compound & symmetry & case & method & remark & result \\
\hline
amorphous Te57Y43 oxynitride with 8% N & - & - & ML-r2SCAN+rVV10 & a learned potential made the glass & Young's modulus 60 GPa \\
V (110) bonded to Sr-terminated SrHfO$_3$ (010) & - & - & ML-r2SCAN+rVV10 with HSE06 band edges & - & Φ$_{Bn}$ 1.3 eV \\
non-crystalline Pb$_{34}$Te$_{37}$Se$_{29}$ (at.%) & - & - & ML-r2SCAN & a learned potential made the glass & ε$_s$ 34 \\
SrGaO$_5$V & P-1 & - & ML-HSE06 & - & electronic part of the relative permittivity (ε$_{el}$) 3.6 \\
Y3Zr2Zn2Ge & Cmcm & - & ML-r2SCAN & - & compression modulus 76 GPa \\
CaBa$_2$F$_6$ & P-1 & (010) surface plane & ML-r2SCAN & - & surface formation energy 0.4 J m⁻² \\
V$_3$ZnO$_6$ & P1 & - & ML-r2SCAN+U & - & effective mass of holes 5 m_e \\
MgCdTe2 & I-42d & Te on Cd's site & ML-HSE06 & further charges may be stable & ε(+1/0) − E$_v$ 0.7 eV \\